Hg0.125Zn0.4375Cd0.4375S0.4375Te0.5625/In0.6875Al0.0625Ga0.25As0.75Sb0.25 on GaSb(001); ML-HSE06 + SOC (remark: this method failed a lab check); Ec(In0.6875Al0.0625Ga0.25As0.75Sb0.25) - Ec(Hg0.125Zn0.4375Cd0.4375S0.4375Te0.5625) -0.49 eV
Al0.375Ga0.625Sb/In0.375Al0.625As0.4375Sb0.5625 on InAs(001); ML-HSE06 + SOC (remark: this method failed a lab check); Ec(In0.375Al0.625As0.4375Sb0.5625) - Ec(Al0.375Ga0.625Sb) -0.19 eV